Machine-learning estimates (not calculations).

Formula & Space group & System & Theory & Remark & Result \\
\hline
Cr & Im-3m & dilute Al solute & ML-r2SCAN & - & enthalpy of dissolution of the solute from its elemental form -0.40 eV \\
SrYSn2Sb2Pd4 & R3m & - & ML-r2SCAN & - & ωp 4.29 eV \\
single-layer GeSe supported on Os(10-10) & - & - & ML-r²SCAN+rVV10 with HSE06 band edges & this method failed a lab check & Ec − EF at the interface 0.76 eV \\
hexagonal dinickel germanide & P6_3/mmc & (11-20) surface & ML-RPBE & - & E_ads of CO (RPBE) -1.41 eV \\
Y3Zn on amorphous HfO2 & - & - & ML-r2SCAN & a learned potential made the glass; this method failed a lab check & eWF 3.30 eV \\
rhombohedral AcRbS2 & R-3m & - & ML-r²SCANh & - & E_f -2.21 eV atom⁻¹ \\
triclinic Ga2Mg3Ni6 & P-1 & (001) surface & ML-RPBE & - & E_ads of COOH (RPBE) -1.06 eV \\
monoclinic C3LaScW2 & Cm & (010) surface & ML-LDA & - & vacuum work function 3.61 eV \\
Ni2O(OH)2 & C2/c & - & ML-r2SCAN & - & electronic dielectric permittivity εel (r2SCAN meta-GGA) 4.23 \\
triclinic Mg2O12Sn5 & P1 & - & ML-r2SCAN & - & static k value 11.1 \\
SiO2–Cu interface & - & - & ML-r2SCAN & a learned potential made the glass; this method failed a lab check & eWF 4.12 eV \\
cubic Ca2Mg3Pb3Se8 & Pm-3m & calculated at 300 K & ML-r²SCAN+rVV10 & - & lattice thermal conductivity κ_pure of isotopically pure material 1.52 W m⁻¹ K⁻¹ \\
amorphous P78B22 oxynitride with 44% N & - & - & ML-r²SCAN+rVV10 & a learned potential made the glass & gravimetric density 2.68 g/cc \\
Y5Sn3 deposited on Si(111) & - & - & ML-r2SCAN & - & specific interface energy γi 0.24 J m-2 \\
Sc2CrCo3Si2 & Immm & - & ML-r2SCAN & without LO-TO splitting & top zone-centre optical mode 397 cm⁻¹ \\
Na3BP2O8 & R-3m & - & ML-HSE06 & - & clamped-ion dielectric permittivity ε(∞) 2.38 \\